Calculated results with some random noise added

wurtzite AlN (P63mc), C on N's site next to Mg on Al's site by approximate HSE06 hybrid DFT -> binding energy (positive if they attract) (C_N(-1) + Mg_Al(-1) → C_N–Mg_Al(-2)) -1.15 eV
monoclinic hafnium oxide (P2_1/c, no. 14), oxygen vacancy complexed with silicon replacing hafnium by approximate HSE06 hybrid DFT -> binding energy (positive if they attract) (between neutral defects) 0.46 eV
cubic yttrium oxide, oxygen vacancy complexed with zirconium replacing yttrium by approximate HSE06 hybrid DFT -> binding energy (positive if they attract) (between neutral defects) -0.31 eV
zincblende silicon carbide, interstitial hydrogen complexed with the carbon vacancy by approximate HSE06 hybrid DFT (remark: the atom fills the vacancy) -> transition level above valence band (+3/+1) 0.65 eV
beta-gallium oxide, carbon replacing oxygen complexed with beryllium replacing gallium by approximate HSE06 hybrid DFT -> binding energy (positive if they attract) (Be_Ga(-1) + C_O(-1) → Be_Ga–C_O(-2)) -1.24 eV
monoclinic ZrO2 (P21/c), interstitial O next to interstitial O by approximate HSE06 hybrid DFT (remark: O_i–O_i(0) is lower with its parts further apart) -> binding energy (positive if they attract) (O_i(0) + O_i(0) → O_i–O_i(0)) -0.25 eV
α-Al2O3 (R-3c), Hf on Al's site by approximate HSE06 hybrid DFT (remark: some electrons of Hf_Al(-2) may be the host's own) -> transition level above valence band (-1/-2) 7.96 eV
zincblende SiGe, interstitial oxygen complexed with the germanium vacancy, atomically ordered alloy by approximate HSE06 hybrid DFT (remark: v_Ge–O_i can rearrange into a lower defect; v_Ge(0) can rearrange into a lower defect) -> binding energy (positive if they attract) (between neutral defects) 2.73 eV